A machine-learned model estimated all of the following values to approximate the stated functional; they are not calculations or measurements. Some random noise has been added.

With the ML-predicted HSE06 functional, the binding energy (positive if they attract) (between neutral defects) for the (Cᵢ–Cuᵢ) defect complex in zinc-blende Si₀.₅Ge₀.₅ (alloy with ordered site occupancy) works out to 1.0 eV.
With ML-predicted r²SCAN, the film-substrate work of separation (including relaxation, with the impurity remaining on the surface where it is more stable) for an overlayer of Au (111) on Ta-terminated Ta₂N (101̄1) with oxygen at 2.8 atoms per nm² at the buried interface (remark: not checked against measurements) is 2.2 J m⁻².
Note that the ML-predicted r²SCAN work of separation (relaxed, with the impurity staying on whichever surface gives the lower energy) for an interface holding sulfur at 11.8 atoms per nm² between Cu (111) and HfN (001) (remark: not checked against measurements) is 1.2 J m⁻².
Q: What is the ML-predicted r²SCAN interface segregation energy (lowest-energy interface site minus semiconductor bulk site) for the Pd_i defect at the interface between Ru and Si (110) (remark: an idealized interface)? A: -2.3 eV.
System: B-terminated ZrB₂ (0001) coated with Al (111), with aluminum impurities at 6.6e14 cm⁻² at the boundary (remark: this method has passed no lab check, and failed one on pairs that react); functional: ML-predicted r2SCAN+rVV10; relaxed work of adhesion: about 2.29 J m⁻².
For Ir (111) deposited over boron at 1/3 monolayer coverage on B-terminated VB₂ (0001) (remark: this method has passed no lab check, and failed one on pairs that react), the work of separation (relaxed separated slabs minus the joined interface, per unit area, with the impurity on its preferred side) at the ML-predicted r2SCAN+rVV10 level of theory is 4.12 J m⁻².
Property: segregation energy (minimum dopant energy over interface sites minus its energy within the semiconductor); system: interstitial carbon at the interface between amorphous TiₓZr₁₋ₓO₂ (x = 0.8) and Ge (100) (remark: an idealized interface; a learned potential made the glass); ML-predicted r²SCAN value: -0.53 eV.
The ML-predicted HSE06 data give the E_b (energy cost of separating the pair) for neutral pair from neutral constituents for the Hfᵢ–Scᵢ center in alpha-quartz silica as 0.7 eV.
Checked the ML-predicted r²SCAN segregation energy (final minus initial energy as the dopant leaves the semiconductor interior for the best interface site) for a substitutional boron atom at an interface site in the amorphous Sn₀.₆Zn₀.₄O₁.₆/Si (100) stack (remark: an idealized interface; a learned potential made the glass) and got -0.35 eV.
Checked the ML-predicted r²SCAN relaxed separation energy per unit area for a layer of Sn (100) on a substrate of Si-terminated Ti₃SiC₂ (0001) with chlorine at 4.1 atoms per nm² sandwiched between them (remark: not checked against measurements) and got 0.2 J m⁻².
The relaxed work of separation for TaSi₂ (112̄1) covered first with an amount of phosphorus equivalent to 0.61 ML and then with CuAu (101) (remark: not checked against measurements), according to ML-predicted r²SCAN, is 0.8 J m⁻².
ML-predicted HSE06 association energy for neutral pair from neutral constituents (positive means attraction) for a Br(Si)-Re(Ge) pair in zinc-blende GeSi (ordered alloy structure): 1.5 eV.
Applied to Al (001) on LiF (001) with aluminum at 0.89 monolayer coverage where the two meet (remark: not checked against measurements), ML-predicted r²SCAN gives the work of separation as 0.3 J m⁻².
The entry for the phosphorus-tungsten pair (PO–WAl) in alpha-alumina (R-3c, #167) records the ML-predicted HSE06 binding energy Eb (positive if bound) for neutral defects as 2.31 eV.
